Estimates, from a fitted model

Columns: ML-estimated fundamental gap [electron volts]; ML-estimated formation enthalpy [eV atom⁻¹]; ML-estimated polycrystalline Young's modulus [GPa]; ML-estimated mean atomic volume [Å^3]; ML-estimated Debye temperature [kelvins]
Co2Ru3O8 | 0.63, -1.2, 170, 10.5, 449
Hg2NF | 2.13, -0.33, 42.5, 17.8, 139
Ni2FeSbO6 (space group R3) | 2.17, -1.5, 228, 10.3, 544
Gd1.3Al0.7O3 | 6.01, -3.7, 164, 14.0, 437
Sb4Pb7S13 | 1.37, -0.41, 37.5, 26, 176
Rb3GaSb2 | 0.96, -0.50, 19.1, 40, 137
O3Te2 (space group Pnma) | 3.26, -1.0, 63, 15.9, 247
BeS0.94Se0.06 | 4.23, -1.2, 154, 14.6, 662
Si0.75Ge0.25O2 | 7.32, -2.9, 88, 12.8, 510
In4SiAg2S9 | 2.25, -0.68, 52, 23, 226
Cs3TlCl6 | 3.36, -1.8, 13.4, 35, 115
Al0.5888Mg0.0512In0.13Ga0.23N | 4.10, -1.2, 255, 11.4, 693
Pb0.95Sn0.05Se0.94Te0.06 | 0.17, -0.48, 66, 29, 174
Gd0.94Y0.06F3 | 8.48, -4.4, 115, 12.8, 352
Ba2Sb2Se3O2 | 1.74, -1.7, 48.8, 26, 196
RbPr2Ag3Se5 | 1.67, -1.3, 55, 27, 197